Machine-learning estimates, not calculations

Calculations on half-Heusler VFeSb(100) with a tetragonal WSi2(001) overlayer with ML-estimated r2SCAN+rVV10 (remark: this method failed a lab check: work of separation) yield an ideal work of separation (W_sep) of 3.2 J m-2.

Calculations on hexagonal Nb2AlC(0001) with a cubic LaCd(100) overlayer with ML-estimated r2SCAN+rVV10 yield an ideal work of separation (W_sep) of 2.85 J m-2.

With ML-estimated r2SCAN+rVV10, we obtain for tetragonal RbAlF4(111) with a TiSi2(010) (Cmcm) overlayer (remark: this method failed a lab check: work of separation) an ideal work of separation (W_sep) of 0.99 J m-2.

Calculations on Fm-3m Co2FeAl(110) on Cc Cu2SnS3(010) with ML-estimated r2SCAN+rVV10 (remark: this method failed a lab check: work of separation) yield an ideal work of separation (W_sep) of 2.14 J m-2.

With ML-estimated r2SCAN+rVV10, we obtain for 413 MAX phase AlTi4N3(0001) with a rhombohedral PdCoO2(0001) overlayer an ideal work of separation (W_sep) of 6.43 J m-2.

Calculations on Fd-3m SrPd2(100) on P42/nmc ZrO2(001) with ML-estimated r2SCAN+rVV10 (remark: this method failed a lab check: work of separation) yield an ideal work of separation (W_sep) of 1.26 J m-2.

With ML-estimated r2SCAN+rVV10, we obtain for rhombohedral AgScO2(01-12) with an orthorhombic W2C(010) overlayer (remark: this method failed a lab check: work of separation) an ideal work of separation (W_sep) of 2.27 J m-2.

Calculations on Pnma PdSi(011) on Cmcm ScSi(001) with ML-estimated r2SCAN+rVV10 yield an ideal work of separation (W_sep) of 2.15 J m-2.

With ML-estimated r2SCAN+rVV10, we obtain for Pnma LaScO3(111) on Pnma LaLuO3(100) an ideal work of separation (W_sep) of 1.4 J m-2.

With ML-estimated r2SCAN+rVV10, we obtain for fluorite ThO2(110) with a tetragonal Sr2ZnN2(001) overlayer an ideal work of separation (W_sep) of 1.67 J m-2.

Calculations on Fm-3m Na2O(111) on I-42d CdGeAs2(101) with ML-estimated r2SCAN+rVV10 yield an ideal work of separation (W_sep) of 0.4 J m-2.

Calculations on rhombohedral PtTe(0001) with a fcc Ag(111) overlayer with ML-estimated r2SCAN+rVV10 yield an ideal work of separation (W_sep) of 1.15 J m-2.